Estimates, from a fitted model

For each compound: ML-estimated refractive index; ML-estimated bulk modulus [gigapascals]
YNbMg2O6, 2.01, 151
Mg0.0536Ca0.0095Zr0.063Al0.874N, 2.18, 185
As2FeGd2O12V, 1.96, 106
Se0.1S0.9, 2.22, 10.0
Li2CuCl4(H2O)2, 1.66, 23.9
Ba0.0295Pb0.5595Cd0.292Sr0.119F2, 1.70, 61
LiYbV4O12, 2.00, 84
Na6Se2ClO8F [Fm-3m, cubic], 1.48, 37.7
Rb4MgCr2Cu2F16, 1.49, 55
Al0.85Ga0.15F2.62O0.49H0.49, 1.42, 65
BClO, 1.53, 10.4
Bi0.04La1.96O3, 2.06, 112
RbVTiO5, 2.04, 74
CuH4SO5, 1.62, 36.4
VH8N3F6 [P2_1/c, monoclinic], 1.51, 20.8
PtBr2, 2.57, 18.6